Estimated by a model fitted to DFT

surrogate r2SCAN+rVV10 gives Pnma GeS(001) on F-43m ZnTe(110) a work of separation per unit area of 0.28 J/m2.
surrogate r2SCAN+rVV10 gives P-62m Pd2Ge(11-21) on P-62m Pd2Si(11-21) a work of separation per unit area of 3.07 J/m2.
surrogate r2SCAN+rVV10 predicts that a film of tetragonal Co2B(101) on orthorhombic BaPbO3(110) (remark: this method failed a lab check: work of separation) has a work of separation per unit area of 2.42 J/m2.
surrogate r2SCAN+rVV10 predicts that the YF3(111)–Pt(001) interface (remark: this method failed a lab check: a work of adhesion's change between two substrates) has an interface separation energy of 0.6 J/m2.
surrogate r2SCAN+rVV10 predicts that Im-3m Li(110) on Pnma Nb2C(100) has a work of separation per unit area of 2.2 J/m2.
surrogate r2SCAN+rVV10 predicts that a film of hexagonal Mg(0001) on orthorhombic CsCuO(110) (remark: this method failed a lab check: work of separation) has a work of separation per unit area of 0.23 J/m2.
surrogate r2SCAN+rVV10 predicts that a film of orthorhombic LaYO3(100) on cubic Cs2PbCl6(110) has a work of separation per unit area of 0.88 J/m2.
surrogate r2SCAN+rVV10 gives a film of rhombohedral Ba3As2O8(01-12) on rhombohedral KLaO2(10-14) a work of separation per unit area of 0.75 J/m2.